Crystal & Symmetry & Case & Functional & Remark & Result \\
\hline
C4H4Li2O6 (lithium tartrate) & P6_3cm & - & ML-HSE06 & - & predicted band gap 6.33 eV \\
amorphous Ge62Te38 & - & - & ML-r²SCAN+rVV10 & a learned potential made the glass & formation energy relative to the pure elements 0.12 eV atom⁻¹ \\
hafnium silicate covered by Re3Ta & - & - & ML-r²SCAN & a learned potential made the glass & unrelaxed W_sep 1.99 J/m^2 \\
zinc in hexagonal close-packed cobalt at 650 K & - & - & ML-r²SCAN & - & Gibbs energy of GB segregation -0.13 eV \\
Ir (iridium) & Fm-3m & isolated Ta solute atom & ML-r²SCAN & - & dissolution energy from the elemental solute -2.35 eV \\
NH4Be2(BO3)F2 & R3 & (01-15) surface, from the bulk band edges & ML-r²SCAN+rVV10 & - & IP 8.20 eV \\
interface of lanthanum scandate with lead titanate, coherently strained to (001)-oriented SrTiO3 & - & - & an ML model of a dielectric-dependent hybrid+SOC & this method failed a lab check & valence-band edge of LaScO3 above that of PbTiO3 -1.06 eV \\
CaAl2O4 (monocalcium aluminate) & P2/m & - & ML-r²SCAN & - & κ_L (avg., isotopically pure, 300 K, r2SCAN-BTE) 15.4 W m-1 K-1 \\
Ag3Sb on ZnSe(001) & - & - & ML-r²SCAN & - & interfacial energy σ 0.57 J/m^2 \\
Cs2UTe2O10 & P-1 & (100) surface & ML-r²SCAN & - & IP 5.18 eV \\
Cr5GaAl2B2 & P4/mbm & neutral Al vacancy defect, under aluminum-rich conditions & ML-r²SCAN & - & formation energy 2.26 eV \\
interface of CdZnO (Cd content 12.5%) with In0.0625Al0.625Ga0.3125N, coherently strained to (0001)-oriented GaN & - & - & ML-HSE06+SOC & this method failed a lab check & valence-band edge of Cd0.125Zn0.875O above that of In0.0625Al0.625Ga0.3125N 0.50 eV \\
Cs3K2RbMn3Br4Cl8 & Pcca & - & ML-r²SCAN+U+rVV10 & - & average electron effective mass 0.79 m₀ \\
amorphous Zr0.7Ta0.3O2.15 on SiGe3 & - & - & ML-r²SCAN with hybrid band edges & a learned potential made the glass; this method failed a lab check & conduction band offset (Zr0.7Ta0.3O2.15 relative to SiGe3) 1.61 eV \\
RbGdW2O7 & P4/mmm & - & ML-r²SCAN+U & - & average electron effective mass 0.90 m₀ \\
amorphous Si0.43Sn0.35In0.17Zr0.05O1.915 & - & - & ML-r²SCAN+rVV10 & a learned potential made the glass & Young's modulus 89 GPa \\